These calculated values have been blurred a little, so none is exact

With approximate HSE06, we obtain for a nearest-neighbor pair of W replacing a Hf atom and S substituting for O in monoclinic HfO2 (remark: a level of S_O–W_Hf may be missing) a reaction energy gain for S_O(0) + W_Hf(+1) → S_O–W_Hf(+1) of 0.5 eV.
With approximate HSE06, we obtain for the Al-on-Si substitution and the As-on-Si substitution on neighbouring sites in 4H-SiC (P63mc) a binding energy (positive if they attract) (between neutral defects) of 3.41 eV.
Calculations on Zn substituting for Si next to a Cr atom at an interstitial site in diamond cubic Si (Fd-3m) with approximate HSE06 yield a thermodynamic charge transition level (0/-1) from the valence band of 0.7 eV.
With approximate HSE06, we obtain for a gallium atom occupying a hafnium site next to scandium substituting for hafnium in HfZrO4 (Pc) (an ordered alloy) (remark: Ga_Hf–Sc_Hf(-4) can rearrange into a lower defect; some electrons of Ga_Hf–Sc_Hf(-4) may be the host's own; the host may rearrange around Ga_Hf–Sc_Hf(-4)) a transition level above valence band (-2/-4) of 5.62 eV.
With approximate HSE06, we obtain for a nearest-neighbor pair of Zr substituting for Al and Ga substituting for Al in alpha-Al2O3 (R-3c) a pair binding energy (Ga_Al(0) + Zr_Al(-1) → Ga_Al–Zr_Al(-1)) of 1.36 eV.